- Cs2KMnCl6 in I4/mmm: ML-r2SCAN+U+rVV10 m_e*[001] 3.6 mₑ
- Ga2Hg3Sb3RuO18 in P42/mnm: ML-r2SCAN+U m_e*[001] 4.9 mₑ
- NaSrLaS3 in Pnma: ML-r²SCAN m_e*[001] 1.06 mₑ
- CaZn2Ti2O7 in Imm2: ML-r2SCAN+U m_e*[001] 13.0 mₑ
- Y5AgSe8 in I-4: ML-r2SCAN+rVV10 m_e*[001] 0.99 mₑ
- NaSrTiF6 in Pm: ML-r2SCAN+U m_e*[001] 23.9 mₑ
- Lu6TeO12 in R-3: ML-r²SCAN m_e*[001] 0.60 mₑ
- K4SrCl6 in R-3c: ML-r2SCAN+rVV10 m_e*[001] 0.44 mₑ
- Y3Si2BiS10 in Cmcm: ML-r2SCAN+rVV10 m_e*[001] 1.37 mₑ
- SrSb2O4 in Cmcm: ML-r2SCAN+rVV10 m_e*[001] 0.87 mₑ
- Mg2GaNiH3O6 in C2/m: ML-r²SCAN m_e*[001] 1.57 mₑ
- CaMn2(PO4)2 in P-3: ML-r²SCAN m_e*[001] 0.62 mₑ
- Mg2ZnP2 in P3m1: ML-r²SCAN m_e*[001] 0.45 mₑ
- RbInI4 in P2_1/c: ML-r2SCAN+rVV10 m_e*[001] 1.15 mₑ
- Cs2AgAlAs2 in Ibam: ML-r2SCAN+rVV10 m_e*[001] 0.260 mₑ
- Ba2In2O5 in C2/m: ML-r²SCAN m_e*[001] 0.33 mₑ
- CsK4Cl5 in Immm: ML-r2SCAN+rVV10 m_e*[001] 0.47 mₑ
- K2PdI2F4 in I4/mmm: ML-r²SCAN m_e*[001] 0.211 mₑ
- Cd3(CO3)(GeO3)(OH)2 in P2_1: ML-r2SCAN+rVV10 m_e*[001] 0.40 mₑ
- Ba5Y8Zn4O21 in I4/m: ML-r²SCAN m_e*[001] 1.19 mₑ
- AlGa5SnAu2Se11 in P-1: ML-r2SCAN+rVV10 m_e*[001] 0.47 mₑ
- Cs2BaEuP2 in P-4m2: ML-r2SCAN+rVV10 m_e*[001] 0.53 mₑ
- MnMg2F8 in C2/m: ML-r²SCAN m_e*[001] 5.7 mₑ
- CaYAgTeSe3 in Cmcm: ML-r²SCAN m_e*[001] 0.96 mₑ